formula; space group; theory; remark; result
a-Sm0.8Y0.2O1.5 deposited on 4H-SiC; -; ML-r2SCAN with hybrid band edges; "a learned potential made the glass; this method failed a lab check; 4f levels left out"; CBO (insulator relative to the semiconductor) -0.32 eV
Fe55Ta23B22 glass; -; ML-r2SCAN; "a learned potential made the glass; the modulus is about 15% above a fully relaxed glass's"; elastic modulus (E) 184 GPa
Ti12H9BrN2O2Ru; P-1; ML-HSE06; -; estimated electronic band gap 0.00 eV
La2FeP2O9; Cm; ML-r2SCAN+U; -; effective mass (holes) 27.8 m_e
TaPt3; P21/m; ML-r2SCAN; -; ΔHf -0.75 eV/atom
radium gold indium oxide (Ra2AuInO4); P4/mmm, no. 123; ML-r2SCAN; -; effective mass (holes) 1.13 m_e
SrLaHoNiTe5; C2, no. 5; ML-r2SCAN; without LO-TO splitting; highest phonon wavenumber at q = 0 (without LO–TO splitting) 174 cm-1
KRbSb2As2P2O16; P21/c, no. 14; ML-r2SCAN; -; effective mass (holes) 11.1 m_e